Predictions of a model fitted to DFT for materials that may not exist (not simulated directly):

Within ML-r²SCAN+rVV10, P-4m2 Ga2AsP(001) [zincblende (100)] on R-3m CaCN2(01-12) (remark: this method failed a lab check) is found to have an ideal work of separation (W_sep) of 0.71 J m⁻².
Within ML-r²SCAN+rVV10, zircon gadolinium vanadate (100) covered by tetragonal germanium dioxide (110) (remark: this method failed a lab check) is found to have an ideal work of separation (W_sep) of 1.13 J m⁻².
Within ML-r²SCAN+rVV10, Ga5C3N(0001) (P63/mmc) covered by hexagonal niobium diselenide (0001) (remark: this method failed a lab check) is found to have an ideal work of separation (W_sep) of 0.70 J m⁻².
Within ML-r²SCAN+rVV10, P4/mmm MnPt(001) on Fd-3m Ti2C(110) (remark: this method failed a lab check) is found to have an ideal work of separation (W_sep) of 4.25 J m⁻².
Within ML-r²SCAN+rVV10, ferroelectric orthorhombic hafnium oxide (210) covered by tetragonal Mo3B2(100) (remark: this method failed a lab check) is found to have an ideal work of separation (W_sep) of 2.31 J m⁻².
Within ML-r²SCAN+rVV10, orthorhombic YCuS2(001) covered by monoclinic magnesium metavanadate (001) (remark: this method failed a lab check) is found to have an ideal work of separation (W_sep) of 0.58 J m⁻².
Within ML-r²SCAN+rVV10, pyrite-type platinum diarsenide (100) covered by C-type gadolinium oxide (110) (remark: this method failed a lab check) is found to have an ideal work of separation (W_sep) of 1.03 J m⁻².
Within ML-r²SCAN+rVV10, Fd-3m Pd13Te3(110) on P63cm YInO3(10-10) (remark: this method failed a lab check) is found to have an ideal work of separation (W_sep) of 1.45 J m⁻².
corundum-type chromia(01-12) covered by B1 lithium fluoride (100) was studied in ML-r²SCAN+rVV10 (remark: this method failed a lab check), where its ideal work of separation (W_sep) equals 1.19 J m⁻².
Within ML-r²SCAN+rVV10, orthorhombic dinickel silicide (100) covered by tetragonal copper dialuminide (110) (remark: this method failed a lab check) is found to have an ideal work of separation (W_sep) of 3.76 J m⁻².
rhombohedral AgScO2(01-12) covered by tetragonal mercuric iodide (001) was studied in ML-r²SCAN+rVV10 (remark: this method failed a lab check), where its ideal work of separation (W_sep) equals 0.34 J m⁻².
hexagonal thulium(0001) covered by cubic scandium trialuminide (110) was studied in ML-r²SCAN+rVV10 (remark: this method failed a lab check), where its ideal work of separation (W_sep) equals 2.85 J m⁻².